Values estimated by a neural network for materials that may not exist:

Crystal; Symmetry; Case; Functional; net magnetic moment of the vacancy supercell relative to the pristine supercell [μB]
Mg3AsN; No. 167; neutral vacant nitrogen site; ML-r2SCAN meta-GGA; 0.006